Approximate values from a learned model for possibly hypothetical materials

At the ML-r2SCAN level, a MoNb/a-HfSiO4 gate stack (remark: a learned potential made the glass; this method failed a lab check) shows an effective gate work function φm,eff of 4.08 eV.
At the ML-HSE06 + SOC level, the AlxGa1−xP (x = 0.6875)/AlxGa1−xAs (x = 0.875) heterojunction (substrate: Al0.375Ga0.625P(110)) (remark: this method failed a lab check) shows a CBO (Al0.875Ga0.125As relative to Al0.6875Ga0.3125P) of -0.15 eV.
According to ML-r2SCAN, a Sn3Ni/a-ZrO2 gate stack, interfacial oxygen 7 nm⁻² (remark: a learned potential made the glass; this method failed a lab check) has an effective gate work function φm,eff of 4.78 eV.
According to ML-RPBE, the (0001) facet of Co3 Ge2 Pt6 Sn7 [P6mm] has a H adsorption energy (RPBE) of -0.32 eV.
According to ML-HSE06 + SOC, Ge0.875Sn0.125/Si0.25Ge0.75 on Si0.625Ge0.375(001) (remark: this method failed a lab check) has a CBO (Si0.25Ge0.75 relative to Ge0.875Sn0.125) of 0.02 eV.
According to ML-r²SCAN with hybrid band edges, the a-LuO1.29N0.14/ML tungsten diselenide interface (remark: a learned potential made the glass; this method failed a lab check) has a ΔEc (barrier for electrons) of 2.41 eV.
According to ML-r2SCAN, the (210) facet of Co1 Ga1 Pt1 Y1 Zn7 [Pnma] has an electron work function of 4.11 eV.
At the ML-r2SCAN level, double perovskite Ca2LaTaO6 shows a predicted energy gap of 4.37 eV.
At the ML-r²SCAN+D4 level, Mg2 S1 Se1 [Pmmn] shows a predicted energy gap of 2.97 eV.
At the ML-r2SCAN level, V_{Mg}^× in In3 Mg3 Pd1 Zn2 [Cm] (in the magnesium-rich limit) shows a ΔEf of 0.73 eV.
At the ML-r²SCAN, quasi-harmonic to first order level, C3 Cr2 Tb2 [P3m1] shows a r²SCAN orientation-averaged coefficient of linear thermal expansion at 300 K of 6.5 ppm/°C.
According to ML-r²SCAN with hybrid band edges, amorphous Al0.8Zr0.2O1.6 on 4H-SiC (remark: a learned potential made the glass; this method failed a lab check) has a ΔEc (barrier for electrons) of 1.11 eV.